Surrogate-model predictions

ordered Hf$_{0.5}$Zr$_{0.5}$O$_{2}$ (space group Pc), Ca–Sb complex (Ca$_{\mathrm{Hf}}$–Sb$_{\mathrm{Hf}}$), alloy with ordered site occupancy by ML-estimated DFT-HSE06 (remark: shallow levels aren't counted) => E(+1/-1) - E$_{VBM}$ 1.04 eV
CuAu-I ordered In$_{0.5}$Ga$_{0.5}$As (space group P$\bar{4}$m2), Hf–Nb complex (Hf$_{\mathrm{Ga}}$–Nb$_{\mathrm{In}}$), alloy with ordered site occupancy by surrogate DFT-HSE06 (remark: shallow levels aren't counted) => E(+3/+1) - E$_{VBM}$ 0.01 eV
rutile GeO2 (space group P42/mnm), Cl on O's site next to Sb on Ge's site by ML-predicted DFT-HSE06 (remark: shallow levels aren't counted) => E(+2/+1) - E$_{VBM}$ 3.66 eV
wurtzite AlN (space group P63mc), B on Al's site next to interstitial Li by estimated DFT-HSE06 (remark: shallow levels aren't counted) => E(+1/-1) - E$_{VBM}$ 5.2 eV
zinc-blende SiGe (space group F-43m), Ni on Si's site next to Re on Si's site, an ordered alloy by surrogate DFT-HSE06 (remark: shallow levels aren't counted) => E(+1/0) - E$_{VBM}$ 0.27 eV
As1 Ga1, N–Ta complex (N$_{\mathrm{As}}$–Ta$_{\mathrm{Ga}}$) by ML-estimated DFT-HSE06 (remark: shallow levels aren't counted) => E(+2/+1) - E$_{VBM}$ 0.37 eV
beta-Si$_{3}$N$_{4}$, In–vacancy complex (In$_{\mathrm{Si}}$–V$_{\mathrm{N}}$) by ML-estimated DFT-HSE06 (remark: shallow levels aren't counted) => E(0/-1) - E$_{VBM}$ 3.43 eV
zircon-type ZrSiO$_{4}$, Ag–Re complex (Ag$_{\mathrm{Si}}$–Re$_{\mathrm{Zr}}$) by ML-DFT-HSE06 (remark: shallow levels aren't counted) => E(+1/0) - E$_{VBM}$ 1.73 eV
α-quartz SiO$_{2}$, Na–Li complex (Na$_{\mathrm{Si}}$–Li$_{\mathrm{i}}$) by ML-DFT-HSE06 (remark: shallow levels aren't counted) => E(0/-1) - E$_{VBM}$ 2.3 eV
O1 Zn1, Sn–C complex (Sn$_{\mathrm{Zn}}$–C$_{\mathrm{i}}$) by ML-estimated DFT-HSE06 (remark: shallow levels aren't counted) => E(+4/+3) - E$_{VBM}$ 0.19 eV
α-Al$_{2}$O$_{3}$ (space group R$\bar{3}$c), Fe–Zr complex (Fe$_{\mathrm{Al}}$–Zr$_{\mathrm{Al}}$) by ML-DFT-HSE06 (remark: shallow levels aren't counted) => E(-2/-3) - E$_{VBM}$ 7.88 eV
cubic Y2O3 (space group Ia-3), Hf on Y's site next to interstitial N by ML-DFT-HSE06 (remark: shallow levels aren't counted) => E(+1/0) - E$_{VBM}$ 2.25 eV